Machine-learning estimates, not calculations

- cubic scandium(III) oxide, nearest-neighbor Ca_Sc–N_i pair: ML-predicted DFT-HSE06 E_bind for (Ca_Sc-N_i)⁻ formed from Ca_Sc⁻ + N_i⁰ (> 0 is attractive) 0.27 eV
- α-quartz silicon dioxide, nearest-neighbor Nb_Si–Sn_Si pair: estimated DFT-HSE06 E_bind for neutral defects (> 0 is attractive) 0.23 eV
- m-zirconium oxide, nearest-neighbor F_i–N_i pair: estimated DFT-HSE06 E_bind for Fermi energy at mid-gap (> 0 is attractive) 0.83 eV
- cubic yttrium(III) oxide, nearest-neighbor C_Y–Hf_Y pair: ML-predicted DFT-HSE06 E_bind for (C_Y-Hf_Y)⁴⁻ formed from C_Y⁴⁻ + Hf_Y⁰ (> 0 is attractive) 1.64 eV
- hafnium dioxide (Pca21, No. 29), nearest-neighbor Na_Hf–Se_O pair: ML-estimated DFT-HSE06 E_bind for Fermi level at the host's own trapped hole's level (> 0 is attractive) 3.41 eV
- HfSiO4 (I41/amd), Sn on Hf's site next to interstitial vanadium (V, which isn't a vacancy): surrogate DFT-HSE06 E_bind for (Sn_Hf-vanadium_i)³⁻ formed from Sn_Hf²⁻ + vanadium_i⁻ (> 0 is attractive) 0.58 eV
- molybdenite (molybdenum(IV) sulfide) (P63/mmc, No. 194), nearest-neighbor Mg_Mo–V_Mo pair: surrogate DFT-HSE06 E_bind for neutral defects (> 0 is attractive) 2.06 eV
- α-aluminium oxide (R-3c, No. 167), nearest-neighbor Be_Al–Cu_i pair: ML-estimated DFT-HSE06 E_bind for (Be_Al-Cu_i)²⁻ formed from Be_Al⁻ + Cu_i⁻ (> 0 is attractive) 0.29 eV
- zinc blende Si0.5Ge0.5, nearest-neighbor N_Si–H_i pair, ordered mixed crystal: ML-predicted DFT-HSE06 E_bind for (N_Si-H_i)⁻ formed from N_Si⁰ + H_i⁻ (> 0 is attractive) 1.22 eV
- hexagonal boron nitride, nearest-neighbor Cd_B–Sb_B pair: ML-DFT-HSE06 E_bind for (Cd_B-Sb_B)⁺ formed from Cd_B⁻ + Sb_B²⁺ (> 0 is attractive) 1.92 eV
- hexagonal lanthanum(III) oxide (P-3m1, No. 164), nearest-neighbor C_La–F_i pair: ML-estimated DFT-HSE06 E_bind for (C_La-F_i)⁶⁻ formed from C_La⁵⁻ + F_i⁻ (> 0 is attractive) -0.14 eV
- hexagonal gallium(III) nitride, nearest-neighbor Al_Ga–Cu_Ga pair: surrogate DFT-HSE06 E_bind for (Al_Ga-Cu_Ga)²⁻ formed from Al_Ga⁰ + Cu_Ga²⁻ (> 0 is attractive) 0.02 eV
- wurtzite BeO (P63mc), Ca on Be's site next to interstitial K: ML-predicted DFT-HSE06 E_bind for (Ca_Be-K_i)³⁻ formed from Ca_Be²⁻ + K_i⁻ (> 0 is attractive) 0.81 eV
- monoclinic gallia, nearest-neighbor N_O–Na_i pair: ML-predicted DFT-HSE06 E_bind for neutral defects (> 0 is attractive) 2.24 eV
- zinc blende gallium(III) arsenide, nearest-neighbor B_Ga–Fe_Ga pair: surrogate DFT-HSE06 E_bind for Fermi energy at mid-gap (> 0 is attractive) 0.02 eV
- diamond-cubic germanium (Fd-3m, No. 227), nearest-neighbor Cl_Ge–Ga_Ge pair: ML-estimated DFT-HSE06 E_bind for (Cl_Ge-Ga_Ge)²⁺ formed from Cl_Ge³⁺ + Ga_Ge⁻ (> 0 is attractive) 1.39 eV
- tetragonal strontium titanium oxide (I4/mcm, No. 140), nearest-neighbor La_Sr–Sn_Ti pair: ML-estimated DFT-HSE06 E_bind for neutral defects (> 0 is attractive) -0.18 eV
- 4H-silicon carbide, nearest-neighbor P_Si–V_Si pair: ML-predicted DFT-HSE06 E_bind for (P_Si-V_Si)³⁻ formed from P_Si⁺ + V_Si⁴⁻ (> 0 is attractive) 1.92 eV
- diamond cubic silicon (Fd-3m, No. 227), complex of substitutional bismuth and a vanadium interstitial: ML-estimated DFT-HSE06 E_bind for (Bi_Si-vanadium_i)⁰ formed from Bi_Si⁰ + vanadium_i⁰ (> 0 is attractive) 0.55 eV
- 2H-tungsten disulphide, nearest-neighbor Be_W–F_i pair: ML-estimated DFT-HSE06 E_bind for Fermi energy at the valence band edge (> 0 is attractive) 0.7 eV
- wurtzite aluminum nitride, nearest-neighbor Y_Al–K_i pair: surrogate DFT-HSE06 E_bind for neutral defects (> 0 is attractive) 0.29 eV
- α-calcium fluoride, nearest-neighbor Na_Ca–Nb_Ca pair: estimated DFT-HSE06 E_bind for (Na_Ca-Nb_Ca)⁰ formed from Na_Ca⁻ + Nb_Ca⁺ (> 0 is attractive) 0.48 eV
- zinc blende indium(III) phosphide, nearest-neighbor As_In–Mg_In pair: ML-estimated DFT-HSE06 E_bind for neutral defects (> 0 is attractive) 1.26 eV
- cubic zinc(II) selenide, nearest-neighbor La_Zn–Fe_i pair: estimated DFT-HSE06 E_bind for (La_Zn-Fe_i)²⁺ formed from La_Zn⁺ + Fe_i⁺ (> 0 is attractive) -0.25 eV